To the reader: each result here is what a machine-learned model estimates the named functional would give, not a calculation or measurement. Some random noise has been added.

The surrogate r2SCAN functional places the minimum segregation energy (interface minus semiconductor interior, at the most favourable site) for an interface between ErSi (CrB type) and Ge(110) containing the Mg_Ge substitutional defect (remark: an idealized interface) at -1.1 eV.
Our surrogate r2SCAN estimate of the relaxed interfacial work of separation for the interface between Ru(0001) and Y2SiO5(-111) (X2 oxyorthosilicate structure) containing 11.9 atoms/nm² of B (remark: not checked against measurements) is 1.4 J/m2.
Density functional theory with surrogate r2SCAN+rVV10 puts the relaxed work of separation (impurity left on the energetically preferred surface) for the Cu(111)/B-ended TaB2(0001) (aluminium diboride structure) interface after the addition of Cr at a coverage of 0.62 ML (remark: this method has passed no lab check, and failed one on pairs that react) at about 3.7 J/m².
Turning to the Pd(111)-on-S-ended 211 MAX-type Ti2SC(0001) interface carrying B impurities at 9.7e14 cm⁻² (remark: this method has passed no lab check, and failed one on pairs that react), the surrogate r2SCAN+rVV10 relaxed separation energy per unit area amounts to 1.6 J/m².
In the case of a complex of the Cd-on-Ge substitution and the Cd_Ge substitutional defect at nearest-neighbour separation in germanium, the neutral complex binding energy from surrogate HSE06 is about 1.3 eV.
Here the segregation energy (best interface site versus semiconductor bulk, negative values favour pile-up) for substitutional C where Pd2Si meets SiGe(110) (remark: an idealized interface) is given by surrogate r2SCAN as about -0.4 eV.
With exchange and correlation described by surrogate r2SCAN, the bulk-to-interface transfer energy (dopant energy at the best interface site minus that in the semiconductor) for W at an interstitial site where Zr (hcp) meets Si(111) (remark: an idealized interface) is -3.8 eV.
The defect-pair binding energy (all species neutral, positive for attraction) that surrogate HSE06 assigns to a single Ge vacancy directly beside F substituting for Ge in SiGe is 1.9 eV.
Density functional theory with surrogate HSE06 puts the neutral-state binding energy for the nearest-neighbour pair of interstitial Sc and a single Bi atom replacing N in BN (P63/mmc) at 0.9 eV.
Question: For a vacancy decorated with two B and two P on adjacent substitutional sites in germanium, what is the full dissociation energy (cost of separating the cluster into a vacancy and individual dopants, all neutral) in surrogate HSE06? Answer: 3.2 eV.
For the segregation energy (negative when the best interface site is more stable than a site inside the semiconductor) of the N_i defect located at the Ge(001)/HfSi2 (C49) boundary (remark: an idealized interface), surrogate r2SCAN yields -3.1 eV.
We consider Ti(0001) on FeB-type TiB(210) with Cl at 0.31 monolayer coverage between them (remark: this method has passed no lab check, and failed one on pairs that react), for which the surrogate r2SCAN+rVV10 relaxed separation work is about 2.2 J/m².
The short answer is that the surrogate HSE06 pairing energy (isolated neutral defects minus neutral pair, positive if bound) for a substitutional vanadium atom immediately neighbouring the Ni interstitial in silicon is 2.2 eV.
Note that the surrogate r2SCAN+rVV10 interfacial work of separation for MgO(110) (rock salt structure) coated with Pb(111), with 4.0 atoms of F per square nanometre at the boundary (remark: this method failed a lab check: a work of adhesion's change between two substrates) is 1.99 J/m².
Surrogate HSE06 predicts the interstitial detachment energy (cost of moving the added interstitial far from the cluster, all species neutral) for a complex of one vacancy and two Be on adjoining lattice sites in Si after capturing interstitial Al to be 4.12 eV.
The surrogate r2SCAN functional places the best-site segregation energy (interface minus semiconductor interior) for Sn on Ge(001) with N substituting for Ge at the interface (remark: an idealized interface) at -1.94 eV.
